Estimated by a model fitted to DFT

ML-predicted r²SCAN+rVV10 gives Hf(0001) on Si2N2O(110) (sinoite structure) (remark: this method failed its lab check) a work of separation of 2.77 J/m².
ML-predicted r²SCAN+rVV10 predicts that the tetragonal VNi3(001)/orthorhombic ScGe2(010) interface has a work of separation of 4.08 J/m².
ML-predicted r²SCAN+rVV10 predicts that the tetragonal Ta3B2(110)/tetragonal Zr2Ni(101) interface has a work of separation of 4.98 J/m².
ML-predicted r²SCAN+rVV10 predicts that the C15 LuIr2(100)/rhombohedral InF3(10-14) interface (remark: this method failed a lab check: work of separation) has a work of separation of 3.55 J/m².
ML-predicted r²SCAN+rVV10 predicts that the tetragonal Ta2B(001)/orthorhombic Cr3C2(100) interface has a work of separation of 5.27 J/m².
ML-predicted r²SCAN+rVV10 gives the orthorhombic Nb3B4(101)/monoclinic V2O5(001) interface (remark: this method failed a lab check: work of separation) a work of separation of 3.03 J/m².
ML-predicted r²SCAN+rVV10 predicts that the tetragonal V3B2(110)/cubic BaZrO3(110) interface (remark: this method failed a lab check: work of separation) has a work of separation of 2.6 J/m².
ML-predicted r²SCAN+rVV10 predicts that the cubic RuSi(110)/β-Ag2MoO4(110) interface has a work of separation of 2.07 J/m².
ML-predicted r²SCAN+rVV10 predicts that Pm-3m MgPd(100) on Pm-3m FeRh(100) has a work of separation of 3.62 J/m².
ML-predicted r²SCAN+rVV10 predicts that the rhombohedral HgIn(11-20)/bcc V(100) interface has a work of separation of 2.82 J/m².
ML-predicted r²SCAN+rVV10 gives the monoclinic NbAs2(20-1)/cubic CoAl(110) interface a work of separation of 2.71 J/m².
ML-predicted r²SCAN+rVV10 gives the hexagonal Be(10-10)/tetragonal Nb4N5(100) interface a work of separation of 3.05 J/m².
ML-predicted r²SCAN+rVV10 predicts that the CsCl-type HoHg(110)/cubic HfB12(110) interface has a work of separation of 3.52 J/m².
ML-predicted r²SCAN+rVV10 predicts that Sr(111) bonded to Zr-terminated ZrB2(0001) (remark: this method has passed no lab check, and failed one on pairs that react) has a work of separation of 1.73 J/m².
ML-predicted r²SCAN+rVV10 predicts that the palmierite-type Sr3V2O8(0001)/β-K2SO4(100) interface has a work of separation of 0.8 J/m².
ML-predicted r²SCAN+rVV10 gives the rhombohedral NaTmS2(0001)/monoclinic YNbO4(010) interface a work of separation of 0.42 J/m².
ML-predicted r²SCAN+rVV10 predicts that the L12 Ni3Si(111)/bcc Na(110) interface has a work of separation of 1.54 J/m².
ML-predicted r²SCAN+rVV10 gives the cubic RuAl(100)/cubic NiAl(110) interface a work of separation of 4.47 J/m².
ML-predicted r²SCAN+rVV10 gives P6/mmm VB2(10-12) on P6/mmm BaAg5(0001) a work of separation of 2.31 J/m².
ML-predicted r²SCAN+rVV10 gives the fcc Pd(110)/trigonal La2O2Se(0001) interface (remark: this method failed a lab check: work of separation) a work of separation of 1.51 J/m².
ML-predicted r²SCAN+rVV10 predicts that the bcc Mo(100)/hexagonal SrPd5(10-10) interface has a work of separation of 4.53 J/m².
ML-predicted r²SCAN+rVV10 gives P-3m1 HfTe2(0001) on Pm-3m YMg(110) a work of separation of 1.32 J/m².
ML-predicted r²SCAN+rVV10 predicts that the tetragonal Ta2Si(211)/cubic VH2(111) interface has a work of separation of 3.37 J/m².
ML-predicted r²SCAN+rVV10 predicts that the antiperovskite Ti3AlN(100)/cubic ZnAl2O4(100) interface (remark: this method failed a lab check: work of separation) has a work of separation of 3.11 J/m².
ML-predicted r²SCAN+rVV10 gives the tetragonal Ti5Se4(110)/orthorhombic GeS(100) interface (remark: this method failed a lab check: work of separation) a work of separation of 0.63 J/m².
ML-predicted r²SCAN+rVV10 predicts that the orthorhombic ZrPtGe(100)/tetragonal BaSrTi2O6(110) [perovskite (100)] interface (remark: this method failed a lab check: work of separation) has a work of separation of 3.32 J/m².
ML-predicted r²SCAN+rVV10 predicts that the cubic RhSi(110)/cubic Rb2O(110) interface (remark: this method failed a lab check: work of separation) has a work of separation of 2.03 J/m².
ML-predicted r²SCAN+rVV10 gives P63/mmc Be(0001) on Pnma LaYO3(110) (remark: this method failed a lab check: work of separation) a work of separation of 1.3 J/m².
ML-predicted r²SCAN+rVV10 gives the tetragonal V3B2(201)/fcc Cu(100) interface a work of separation of 3.91 J/m².
ML-predicted r²SCAN+rVV10 predicts that CuAu(101) on Mo-ended Mo2B(001) (CuAl2 structure) (remark: this method has passed no lab check, and failed one on pairs that react) has a work of separation of 3.83 J/m².
ML-predicted r²SCAN+rVV10 predicts that the trigonal GaPO4(0001)/aragonite-type NdBO3(100) interface has a work of separation of 1.96 J/m².
ML-predicted r²SCAN+rVV10 predicts that the fcc Al(110)/orthorhombic Hf3AlN(010) interface has a work of separation of 3.41 J/m².